# Output of a DFT surrogate for real and hypothetical materials

Compound	Theory	Remark	Formation energy per atom [eV per atom]
glassy 57.1SnO2·18.6In2O3·18.6ZrO2·5.6Bi2O3	ML-r2SCAN+rVV10	a learned potential made the glass	-2.1
glassy 66.4Nb2O5·10.6Ta2O5·23WO3	ML-r2SCAN+rVV10	a learned potential made the glass	-2.8
glassy 37.9Bi2O3·29SiO2·17.9PbO·15.2ZrO2	ML-r2SCAN+rVV10	a learned potential made the glass	-2.0
melt-quenched amorphous Ir85Pd14Ti1	ML-r2SCAN meta-GGA	a learned potential made the glass	0.2
glassy Si59Se28S13	ML-r2SCAN+rVV10	a learned potential made the glass	-0.2
glassy 58.8ZrO2·28.2TiO2·13Y2O3	ML-r2SCAN+rVV10	a learned potential made the glass	-3.6
glassy Ti9Sb15Se34S42	ML-r2SCAN+rVV10	a learned potential made the glass	-0.2
glassy 43GeO2·34BaO·23TiO2	ML-r2SCAN+rVV10	a learned potential made the glass	-2.6
glassy Ti44Te26Se30	ML-r2SCAN+rVV10	a learned potential made the glass	-0.8
glassy Y0.74Si0.21Hf0.05O0.668N0.642	ML-r2SCAN+rVV10	a learned potential made the glass	-2.7
glassy Hf0.58Al0.18Zr0.19Ba0.05O1.175N0.457	ML-r2SCAN+rVV10	a learned potential made the glass	-3.0
glassy Hf0.55Zr0.45O1.357N0.429	ML-r2SCAN+rVV10	a learned potential made the glass	-3.2
amorphous Sb10Te82Se8	ML-r2SCAN+rVV10	a learned potential made the glass	0.1
amorphous B73N27 oxide	ML-r2SCAN+rVV10	a learned potential made the glass	-2.2
glassy Al0.47Si0.27Sc0.26O1.209N0.284	ML-r2SCAN+rVV10	a learned potential made the glass	-2.9
glassy 91TiO2·9MgO	ML-r2SCAN+rVV10	a learned potential made the glass	-3.3
glassy Ge24P6Te70	ML-r2SCAN+rVV10	a learned potential made the glass	0.1
glassy 69.8SrO·18.3La2O3·11.8MgO	ML-r2SCAN+rVV10	a learned potential made the glass	-3.1
glassy Ga36Ge6Se58	ML-r2SCAN+rVV10	a learned potential made the glass	-0.5
melt-quenched amorphous Zr67Ta21Si12	ML-r2SCAN meta-GGA	a learned potential made the glass	-0.1
glassy Hf12B82H6 (1.985 g/cc)	ML-r2SCAN+rVV10	a learned potential made the glass	-0.1
amorphous P96Sr4 oxynitride with 35% N	ML-r2SCAN+rVV10	a learned potential made the glass	-1.8
glassy Ge13Sb49Te27Se11	ML-r2SCAN+rVV10	a learned potential made the glass	0.0
amorphous Sn77Al17Si6	ML-r2SCAN meta-GGA	a learned potential made the glass	0.1